Values estimated by a neural network for known or invented materials (not first-principles results).

Crystal	Space group	Method	Result
PNa3PbO4	P-1	ML-DFT-HSE06	optical permittivity ε_opt 3.12
Mn2InPt3Rh6	I4/mmm	ML-DFT-r2SCAN	plasma energy 3.72 eV